ML-DFT (r2SCAN) predicts that a-Si₁₄B₁₁.₁Y₁₀.₃Zr₁.₅O₆₃.₁ (remark: a learned potential made the glass) has a zero-frequency dielectric constant of 8.1.

ML-DFT (r2SCAN) gives a-Si₃₀.₅Al₁₃.₁O₈.₅N₄₈ (remark: a learned potential made the glass) a zero-frequency dielectric constant of 8.9.

ML-DFT (r2SCAN) gives amorphous In59Ga27Zn14 oxide (remark: a learned potential made the glass) a zero-frequency dielectric constant of 14.7.

ML-DFT (r2SCAN) gives amorphous Ni58Zr26Ge16 oxide (remark: a learned potential made the glass) a zero-frequency dielectric constant of 14.6.

ML-DFT (r2SCAN) gives amorphous In55Sn23W22 oxide (remark: a learned potential made the glass) a zero-frequency dielectric constant of 15.7.

ML-DFT (r2SCAN) gives amorphous Al49Si44Zr7 oxide (remark: a learned potential made the glass) a zero-frequency dielectric constant of 6.57.

ML-DFT (r2SCAN) gives a-Ta₁₅.₄Al₁₁.₈Hf₅.₆O₆₇.₃ (remark: a learned potential made the glass) a zero-frequency dielectric constant of 14.3.

ML-DFT (r2SCAN) predicts that a-Al₂₃.₃Sr₁₁Si₆.₅O₅₉.₁ (remark: a learned potential made the glass) has a zero-frequency dielectric constant of 8.7.

ML-DFT (r2SCAN) predicts that amorphous Y43B24Si20Al13 oxynitride with 39% N (remark: a learned potential made the glass) has a zero-frequency dielectric constant of 13.0.

ML-DFT (r2SCAN) predicts that amorphous C oxynitride with 47% N (remark: a learned potential made the glass) has a zero-frequency dielectric constant of 6.75.

ML-DFT (r2SCAN) gives amorphous indium-germanium-arsenic-selenium (11 at.% In, 7 at.% Ge, 54 at.% As and 28 at.% Se) (remark: a learned potential made the glass) a zero-frequency dielectric constant of 16.9.

ML-DFT (r2SCAN) predicts that amorphous zirconium-silicon-antimony-tellurium (20 at.% Zr, 34 at.% Si, 18 at.% Sb and 28 at.% Te) (remark: a learned potential made the glass) has a zero-frequency dielectric constant of 21.4.